formula & space group & case & theory & remark & result \\
\hline
CoY₂Te & P2₁/m, #11 & - & ML-r²SCAN+rVV10 & - & E_f -0.8 eV atom⁻¹ \\
Sr6YAc(BO3)6 & R-3 & - & ML-DFT-HSE06 & - & predicted bandgap energy 6.3 eV \\
ScPt4Al & P4/mmm & - & ML-DFT-r2SCAN & - & plasma energy ħω_p 5.6 eV \\
MgSrBaP₂ & Cmc2₁, #36 & - & ML-r²SCAN+rVV10 & - & effective mass of electrons 0.4 m0 \\
film of anti-Ruddlesden-Popper Ca₄P₂O (001) on orthorhombic Al₂TiO₅ (010) & - & - & ML-r²SCAN+rVV10 & this method failed a lab check & work of interfacial separation 0.9 J/m2 \\
Al₂CuPO₄(010) surface & Pmn2₁, #31 & - & ML-r²SCAN+rVV10 & - & γ_surf 0.8 J/m2 \\
Ti₁₁NiO₂₄ & P2, #3 & - & ML-r²SCAN+U & - & elastic shear modulus 95 GPa \\
NaHgAs & Fddd & - & ML-r²SCAN+rVV10 & - & hole effective mass 0.6 m0 \\
chromium sulfide chloride & P3m1, #156 & - & ML-r²SCAN+rVV10 & - & effective mass of electrons 1.4 m0 \\
Ni₃HfGe₂(001) surface & C2/m, #12 & - & ML-RPBE & - & RPBE ΔE_ads(*Cl) -1.7 eV \\
In₀.₃₁₂₅Ga₀.₆₈₇₅As₀.₈₁₂₅Sb₀.₁₈₇₅/GaAsSb (81.25% Sb), pseudomorphic on GaAs(110) & - & - & ML-HSE06 + spin-orbit coupling & this method failed a lab check & valence band offset of In₀.₃₁₂₅Ga₀.₆₈₇₅As₀.₈₁₂₅Sb₀.₁₈₇₅ with respect to GaAs₀.₁₈₇₅Sb₀.₈₁₂₅ -0.5 eV \\
ScGa4N5 & P3m1 & - & ML-DFT-r2SCAN & - & elastic shear modulus 95 GPa \\
InAu₂YP & P2₁/m, #11 & - & ML-r²SCAN+rVV10 & - & plasma energy ħω_p 3.8 eV \\
aluminum monosulfide & P2₁/c, #14 & - & ML-r²SCAN+rVV10 & - & E_f -1.0 eV atom⁻¹ \\
Cu (001) bonded to Sr-terminated SrMoO₃ (001) (cubic perovskite type) & - & - & ML-r²SCAN+rVV10 & this method failed a lab check & work of separation (WoS) 1.2 J/m2 \\
RuTh₃SrS₃ & Pm-3m, #221 & - & ML-r²SCAN+rVV10 & - & predicted bandgap energy 0.0 eV \\
6H-SiC (0001)/Pd₂B interface & - & - & ML-r²SCAN with HSE06 band edges & this method failed a lab check & φBn 1.3 eV \\
amorphous Sm₀.₉Al₀.₁O₁.₀₉N₀.₂₇/GaN heterojunction & - & - & ML-r²SCAN with hybrid band edges & a learned potential made the glass; this method failed a lab check; 4f levels left out & conduction-band offset ΔEc (Sm₀.₉Al₀.₁O₁.₀₉N₀.₂₇ relative to GaN) 1.0 eV \\
47.7SiO₂-36ZrO₂-9.3Al₂O₃-7La₂O₃ glass (mol%) & - & - & ML-r²SCAN with HSE06's shift & a learned potential made the glass; this method failed a lab check & predicted Eg (Tauc) 5.7 eV \\
ordered Mg₀.₂₅Zn₀.₇₅Te & I4/mmm, #139 & - & ML-DFT-r2SCAN & - & predicted bandgap energy 0.0 eV \\
Y2CoB10 & Pbam & - & ML-DFT-r2SCAN & - & incompressibility 195 GPa \\
SrZnC₂O₆ & Pna2₁, #33 & interstitial strontium (Srᵢ) & ML-DD-RSH-CAM & further charges may be stable & transition level ε(0/+) measured from the VBM 6.5 eV \\
Ag3PtSbSe4 & P21 & - & ML-r²SCAN+rVV10 & - & predicted bandgap energy 0.1 eV \\
NiGa on Ge(110) & - & - & ML-r²SCAN with HSE06 band edges & this method failed a lab check & φBn 0.5 eV \\